Estimated by a model fitted to DFT

| compound | space group | case | method | remark | result |
|---|---|---|---|---|---|
| monoclinic zirconia | - | C–Ba complex (CZr–BaZr) | estimated HSE06 | shallow levels aren't counted | (−2/−4) thermodynamic transition level above the valence band edge 4.65 eV |
| wurtzite GaN | P63mc | F on N's site next to interstitial C | ML-predicted HSE06 | shallow levels aren't counted | (+1/0) thermodynamic transition level above the valence band edge 2.36 eV |
| ordered Hf0.5Zr0.5O2 | Pc | N–Be complex (NO–BeZr), chemically ordered alloy | ML-HSE06 | shallow levels aren't counted | (+3/+2) thermodynamic transition level above the valence band edge 2.01 eV |
| beta-silicon nitride | - | P–Nb complex (PN–NbSi) | ML-HSE06 | shallow levels aren't counted | (−1/−2) thermodynamic transition level above the valence band edge 5.37 eV |
| carbon (C) | Fd-3m | Sc–S complex (ScC–SC) | surrogate HSE06 | shallow levels aren't counted | (0/−1) thermodynamic transition level above the valence band edge 4.42 eV |
| monoclinic hafnium oxide | - | Sr–Cu complex (SrHf–CuHf) | ML-predicted HSE06 | shallow levels aren't counted | (+1/0) thermodynamic transition level above the valence band edge 0.35 eV |
| wurtzite AlN | P63mc | Mn on Al's site next to S on N's site | ML-predicted HSE06 | shallow levels aren't counted | (+2/+1) thermodynamic transition level above the valence band edge 0.62 eV |
| zinc blende gallium arsenide | - | K–Li complex (K_i–Li_Ga) | ML-predicted HSE06 | shallow levels aren't counted | (0/−1) thermodynamic transition level above the valence band edge 0.01 eV |
| beta-gallium oxide | - | vacancy–Ca complex (VGa–CaGa) | ML-estimated HSE06 | shallow levels aren't counted | (+2/+1) thermodynamic transition level above the valence band edge 0.67 eV |
| cubic yttrium oxide | - | vacancy–Ti complex (VY–TiY) | surrogate HSE06 | shallow levels aren't counted | (−2/−3) thermodynamic transition level above the valence band edge 4.61 eV |
| zinc-blende CdTe | F-43m | N on Te's site next to interstitial F | surrogate HSE06 | shallow levels aren't counted | (0/−2) thermodynamic transition level above the valence band edge 0.76 eV |
| α-Al2O3 | R-3c | Li on Al's site next to interstitial Cl | surrogate HSE06 | shallow levels aren't counted | (+3/+2) thermodynamic transition level above the valence band edge 0.26 eV |
| α-quartz SiO2 | P3221 | I on O's site next to Sn on Si's site | ML-HSE06 | shallow levels aren't counted | (+2/+1) thermodynamic transition level above the valence band edge 0.63 eV |
| 2H-tungsten diselenide | - | Nb–Mg complex (NbW–MgW) | ML-estimated HSE06 | shallow levels aren't counted | (−2/−3) thermodynamic transition level above the valence band edge 1.26 eV |
| bixbyite scandium oxide | - | H–P complex (H_i–P_Sc) | estimated HSE06 | shallow levels aren't counted | (+1/−1) thermodynamic transition level above the valence band edge 4.33 eV |
| zirconium silicate (ZrSiO4) | I41/amd | Ni–Cu complex (NiSi–CuSi) | ML-estimated HSE06 | shallow levels aren't counted | (−2/−3) thermodynamic transition level above the valence band edge 2.7 eV |
| IGZO (InGaZnO4) | P2/m | Sc–K complex (ScZn–KGa), chemically ordered alloy | estimated HSE06 | shallow levels aren't counted | (+1/0) thermodynamic transition level above the valence band edge 0.85 eV |
| zinc-blende GaP | F-43m | In on Ga's site next to interstitial Cl | estimated HSE06 | shallow levels aren't counted | (0/−1) thermodynamic transition level above the valence band edge 1.1 eV |
| zinc blende silicon carbide | - | Ge–B complex (GeSi–BC) | surrogate HSE06 | shallow levels aren't counted | (0/−1) thermodynamic transition level above the valence band edge 0.77 eV |
| h-boron nitride | P63/mmc | Y–W complex (YB–WB) | ML-estimated HSE06 | shallow levels aren't counted | (+2/+1) thermodynamic transition level above the valence band edge 1.76 eV |
| tetragonal SrTiO3 | I4/mcm | Fe on Sr's site next to W on Ti's site | estimated HSE06 | shallow levels aren't counted | (+2/+1) thermodynamic transition level above the valence band edge 2.89 eV |
| ceria (CeO2) | Fm-3m | Ba on Ce's site next to interstitial Cu | ML-estimated HSE06 | shallow levels aren't counted | (+2/+1) thermodynamic transition level above the valence band edge 0.59 eV |
| wurtzite beryllium oxide | - | H–Te complex (H_i–Te_O) | ML-estimated HSE06 | shallow levels aren't counted | (−1/−3) thermodynamic transition level above the valence band edge 9.38 eV |
| rutile titanium dioxide | - | vacancy–Fe complex (VO–FeTi) | ML-predicted HSE06 | shallow levels aren't counted | (+1/0) thermodynamic transition level above the valence band edge 2.91 eV |